## Mn2P2O7 [P21/c]
ML-r²SCAN+U results
mean electron mass: 0.49 m_e

## Ni (111) coating on β-gallia-type Ga2O3 (010)
ML-r²SCAN+rVV10 with HSE06 band edges results
electron barrier: 1.23 eV

## K2HgTiTe4 [I-42m, tetragonal]
ML-r²SCAN+rVV10 results
mean lattice thermal conductivity with one isotope of each element at 300 K by the Boltzmann equation in r2SCAN: 0.52 W/(m K)

## amorphous Sc0.9La0.1O1.5 in contact with single-layer WS2
ML-r²SCAN with hybrid band edges results
remark: a learned potential made the glass; this method failed a lab check
electron barrier: 2.65 eV

## PbZn5BeIn8Se20 [I-4, tetragonal]
ML-r²SCAN+rVV10 results
remark: without LO-TO splitting
top optical phonon: 401 cm-1

## Ag2Mo3S4 [P-1], neutral S vacancy, S-rich
ML-DFT-r2SCAN results
defect formation energy: 2.74 eV

## Pb2MnSbO6 [P21/m, monoclinic], Pb vacancy migration, ion charge: 2, path: the easiest
ML-HSE06 on a learned potential's paths results
migration barrier: 2.20 eV

## Rh2TeS6 [P42/mnm, tetragonal], (001) facet
ML-DFT-r2SCAN results
work function: 5.05 eV

## SrMg2Ir2 [I4/mmm, tetragonal], (001) facet
an ML model of the study of adsorption in HSE06+D4 (starting from r²SCAN's structures) results
adsorption energy of CO by HSE06+D4: -1.99 eV

## Rh in the Pt matrix (T = 700 K)
ML-DFT-r2SCAN results
free energy of segregation to grain boundaries: 0.07 eV

## GeO2 [Pbcn, orthorhombic], Ge monovacancy, at the defect's most favorable μ limit
ML-r²SCAN with HSE06 band edges results
remark: further charges may be stable
formation energy with Fermi level in mid gap: 8.48 eV

## Sc2ZnIr3 [Cmmm], (010) surface
ML-DFT-r2SCAN results
work function: 4.35 eV